Estimates for ideal, clean interfaces

Pm-3m PrCd(100) on I41/amd TiO2(112)
functional: ML-r²SCAN+rVV10
remark: this method failed a lab check: work of separation
work of separation (WoS): 2.44 J/m²

cubic MgPd (110) on cubic CoSb3 (110)
functional: ML-r²SCAN+rVV10
remark: this method failed a lab check: work of separation
work of separation (WoS): 1.91 J/m²

cubic YH2 (111) on cubic K (111)
functional: ML-r²SCAN+rVV10
work of separation (WoS): 0.4 J/m²

Pnma Co2Si(100) on P63/mmc Tl(10-11)
functional: ML-r²SCAN+rVV10
work of separation (WoS): 2.21 J/m²

Ag(111) on Y-ended YB2(0001) (aluminium diboride structure)
functional: ML-r²SCAN+rVV10
remark: this method has passed no lab check, and failed one on pairs that react
interfacial cleavage energy: 2.35 J/m²

P42/mnm CoGa3(100) on Fm-3m LaTe(100)
functional: ML-r²SCAN+rVV10
work of separation (WoS): 1.72 J/m²

rhombohedral Mo3Te4 (10-11) on cubic Bi12GeO20 (100)
functional: ML-r²SCAN+rVV10
remark: this method failed a lab check: work of separation
work of separation (WoS): 0.5 J/m²

cubic Cr (110) on hexagonal CdSe (10-10)
functional: ML-r²SCAN+rVV10
remark: this method failed a lab check: work of separation
work of separation (WoS): 1.53 J/m²

P63/mmc Mg(0001) on Fd-3m Bi2Ru2O7(111)
functional: ML-r²SCAN+rVV10
work of separation (WoS): 3.44 J/m²

tetragonal Co2B (110) on cubic HoHg (110)
functional: ML-r²SCAN+rVV10
work of separation (WoS): 3.38 J/m²

cubic Ti3InN (111) on tetragonal AlInAs2 (100) [zincblende (110)]
functional: ML-r²SCAN+rVV10
remark: this method failed a lab check: work of separation
work of separation (WoS): 2.07 J/m²

Im-3m Cs(111) on Fm-3m TiN(100)
functional: ML-r²SCAN+rVV10
work of separation (WoS): 0.34 J/m²

hexagonal NdGa2 (10-12) on hexagonal C (0001)
functional: ML-r²SCAN+rVV10
work of separation (WoS): 0.62 J/m²

hexagonal Hf5Si3 (10-10) on orthorhombic YScO3 (001)
functional: ML-r²SCAN+rVV10
remark: this method failed a lab check: work of separation
work of separation (WoS): 2.77 J/m²

cubic Sc3InN (110) on hexagonal V2AlC (10-10)
functional: ML-r²SCAN+rVV10
work of separation (WoS): 2.32 J/m²

cubic ZrC (100) on cubic MgCu2 (100)
functional: ML-r²SCAN+rVV10
work of separation (WoS): 2.36 J/m²